Properties predicted by machine learning for real and hypothetical materials

Crystal; Space group; System; Method; Remark; Result
BaTiO3; R3m; N on O's site; ML-r2SCAN with HSE06 band edges; further charges may be stable; (0/−) CTL above the VBM 1.74 eV
amorphous Si78C22 oxide; -; -; ML-r2SCAN+rVV10; a learned potential made the glass; per-atom formation energy -2.84 eV/atom